compound & space group & system & functional & r2SCAN-calculated nitrogen adsorption energy ΔE_N [eV] \\
\hline
SrGeVO5 & C2/c & (20-1) surface & ML-DFT-r2SCAN & 1.27 \\